Approximate values: calculated results with some random noise added.

Here the transfer energy from bulk Si to bulk Si$_{0.5}$Ge$_{0.5}$ for substitutional Bi on Ge or Si sites at the Si$_{0.5}$Ge$_{0.5}$/Si(110) interface (1.19×10¹⁴ per cm²) (remark: the alloy is an ordered stand-in) is given by approximate DFT-r2SCAN as about 0.01 eV.
Evaluating the segregation energy relative to the bulk for P for Si in plane 2 (site 2, with 1 Zr and 4 Si as neighbours) at a contact of amorphous Zr0.50Si0.50 on Si, sample 2 with approximate r²SCAN (VASP, unrelaxed, k points: 4) gives -0.41 eV.
For the electron barrier height shift for S in a void on the film side of the a-Ti$_{0.50}$(Si,Ge)0.50/Si$_{0.5}$Ge$_{0.5}$ interface (sample 10, site 3, coordinated by 3 Ti, 1 Ge and 3 Si), the approximate HSE06 + spin-orbit coupling value is about 0.0 eV.
Property: segregation energy from bulk Si$_{0.5}$Ge$_{0.5}$; system: substitutional Ga on Ge or Si sites at the Si$_{0.5}$Ge$_{0.5}$/Si(111) interface (1.95×10¹⁴ per cm²) (remark: the alloy is an ordered stand-in); approximate DFT-HSE06 value: 0.09 eV.
Next is interstitial chlorine at the interface of Si$_{0.75}$Ge$_{0.25}$ grown on (001)-oriented silicon (1.69×10¹⁴ per cm²) (remark: the alloy is an ordered stand-in), where approximate DFT-HSE06 puts the solute segregation energy ΔE$_{seg}$ referenced to a bulk-like site in Si at about -0.07 eV.
Approximate DFT-HSE06 band offset shift (In$_{0.25}$Ga$_{0.75}$As − GaAs) for interfacial As-site Sb in the In$_{0.25}$Ga$_{0.75}$As/GaAs(001) heterostructure (1.56×10¹⁴ per cm²): about 0.0 eV.
Density functional theory with approximate DFT-HSE06 puts the trap level E$_t$ − E$_v$ (+/2+) for the La$_{Al}$-O$_{i}$ complex in alpha-aluminium oxide (R$\bar{3}$c, #167) at about 0.84 eV.
If approximate HSE06 + spin-orbit coupling is used for the interface of In$_x$Ga$_{1-x}$P (x = 0.75) with In$_{0.6875}$Al$_{0.3125}$As$_{0.5}$P$_{0.5}$, pseudomorphic on InP(001), the resulting valence band step from the second layer to the first layer is 0.0 eV.
When interstitial bromine at the interface of Si$_{0.5}$Ge$_{0.5}$ grown on (111)-oriented silicon (1.95×10¹⁴ per cm²) (remark: another sort of site lies lower; the alloy is an ordered stand-in) is treated with approximate DFT-r2SCAN, the segregation energy from bulk Si$_{0.5}$Ge$_{0.5}$ is about 0.02 eV.
